Estimated by a model fitted to DFT

ML-HSE06 run on zinc-blende ZnS (space group F-43m), Y_Zn-H_i pair finished: binding energy with pair and constituents neutral = 2.69 eV
surrogate HSE06 run on diamond cubic Si (space group Fd-3m), Al_Si-F_Si pair (remark: shallow levels aren't counted) finished: ε(0/-1) referenced to the valence band edge = 1.12 eV
ML-estimated HSE06 run on polar orthorhombic HfO2 (space group Pca21), nearest-neighbour configuration of the Na_i defect and Si at a site normally held by O finished: binding energy (positive if they attract) (Si_O(+2) + Na_i(+1) → Si_O–Na_i(+3)) = 0.07 eV
ML-HSE06 run on α-GaN, first-neighbour pair formed by the Si-on-N substitution and substitutional In on the Ga site (remark: shallow levels aren't counted) finished: +5/+3 level, VBM-referenced = 0.17 eV
estimated HSE06 run on rock-salt MgO, Cl_O-Li_Mg complex (remark: shallow levels aren't counted) finished: ε(+1/0) above the valence band maximum = 0.13 eV
estimated HSE06 run on α-quartz SiO2, complex of Se at an O site and Sn in place of one Si atom finished: reaction energy gain for Se_O(0) + Sn_Si(-1) → Se_O–Sn_Si(-1) = 0.78 eV
estimated HSE06 run on wurtzite AlN (space group P6₃mc, no. 186), tantalum substituting for aluminum paired with the vanadium interstitial finished: binding energy (positive if they attract) (Fermi level at the conduction band's bottom) = 1.78 eV
estimated HSE06 run on garnet Y3Al5O12, In_i(+1) finished: rate-limiting migration barrier = 0.78 eV
ML-estimated HSE06 run on θ-Al2O3 (space group C2/m), Cl occupying one O site and the Si_Al substitutional defect on neighbouring sites (remark: shallow levels aren't counted) finished: thermodynamic charge transition level (+2/0) from the valence band = 5.07 eV
estimated HSE06 run on ZnTe, Si on interstitial sites with charge -2, zinc-blende finished: rate-limiting migration barrier = 0.89 eV
ML-HSE06 run on 3C-SiC, nearest-neighbor pair of a Pt_Si substitution and Ba on the Si site finished: reaction energy gain for Ba_Si(-1) + Pt_Si(-1) → Ba_Si–Pt_Si(-2) = 0.45 eV
ML-predicted r2SCAN run on Cu2O, diffusing F interstitials in charge state +1, cuprite finished: rate-limiting migration barrier = 0.78 eV
surrogate HSE06 run on β-Si3N4, Te_N-N_i complex finished: binding energy (positive if they attract) (Te_N(+1) + N_i(-2) → Te_N–N_i(-1)) = 2.42 eV
surrogate HSE06 run on fluorite CeO2, complex of the H_i defect and one Na atom in place of a host Ce atom at nearest-neighbour separation finished: binding energy for Na_Ce(-3) + H_i(+1) → Na_Ce–H_i(-2) = 1.03 eV
ML-HSE06 run on rutile GeO2 (space group P42/mnm), nearest-neighbor pair of a Na_i interstitial and antimony substituting for germanium finished: Fermi-level-dependent binding energy at the conduction band's bottom = -0.16 eV
ML-HSE06 run on bulk 2H-MoS2, nearest-neighbour pair of substitutional Ag on the Mo site and the Ti-on-Mo substitution (remark: shallow levels aren't counted) finished: transition level for 0/-1 relative to the VBM = 0.07 eV
ML-HSE06 run on monoclinic ZrO2, nearest-neighbour configuration of P substituting for O and one N atom in place of a host O atom finished: binding energy (attraction positive) for N_O(-1) + P_O(+5) → N_O–P_O(+4) = 2.98 eV
estimated HSE06 run on Hf0.5Zr0.5O2 in hafnia's polar orthorhombic form, with Hf and Zr in alternate (001) planes, Na_i defect directly beside a single N interstitial (remark: shallow levels aren't counted) finished: thermodynamic charge transition level (+3/+2) from the valence band = 1.75 eV
surrogate r2SCAN run on C, Cr_C-V_C pair in the 0 charge state, diamond-cubic finished: energy barrier for diffusion (excluding formation) = 8.42 eV
surrogate HSE06 run on zinc-blende GaAs, C on Ga's site next to Ti on Ga's site finished: binding energy of the complex formed via C_Ga(0) + Ti_Ga(0) → C_Ga–Ti_Ga(0) = 0.36 eV
ML-estimated HSE06 run on h-BN (space group P63/mmc), Ba_B-Be_B complex finished: binding energy associated with Ba_B(+1) + Be_B(-1) → Ba_B–Be_B(0) = 1.74 eV
ML-predicted HSE06 run on In2O3, interstitial Ge atoms in charge state +4, bixbyite finished: migration barrier = 1.49 eV
surrogate HSE06 run on germanium, substitutional Fe on the Ge sublattice next to N substituting for Ge finished: complex binding energy with E_F at mid-gap = 0.86 eV
ML-r2SCAN run on TiO2 (space group I41/amd), 0 state of the interstitial Ni atom, anatase finished: migration barrier = 0.62 eV